According to ML-r²SCAN with HSE06's shift, amorphous Ge42Sb27Se31 (remark: a learned potential made the glass; this method failed a lab check) has a predicted Tauc optical gap of 0.4 eV.

At the ML-r²SCAN+rVV10 level, LuLa2S (R3m) shows a plasma frequency ωp of 2.3 eV.